PbPd6Sn2Pm3 (space group I4/mmm) | ML-DFT (r2SCAN) | ε″ (interband, 0.75 eV): 40.3
Ba3Sr4Ca2Si9Ge4C2 (space group P1) | ML-DFT (r2SCAN) | ε″ (interband, 0.75 eV): 13.5
BiAg6Nb (space group P-1) | ML-DFT (r2SCAN) | ε″ (interband, 0.75 eV): 45.4
Ga3CuPr2 (space group P3m1) | ML-DFT (r2SCAN) | ε″ (interband, 0.75 eV): 35.9
Pt3MoP5 (space group P2_1/c) | ML-DFT (r2SCAN) | ε″ (interband, 0.75 eV): 16.6
Be3Sb2P4 (space group P2_1/m) | ML-r²SCAN+rVV10 | ε″ (interband, 0.75 eV): 3.27
SrRh2Cu4 (space group I4/mmm) | ML-DFT (r2SCAN) | ε″ (interband, 0.75 eV): 48.3
Ru3Pd12SnInCr3Ta4 (space group Pmm2) | ML-DFT (r2SCAN) | ε″ (interband, 0.75 eV): 44.1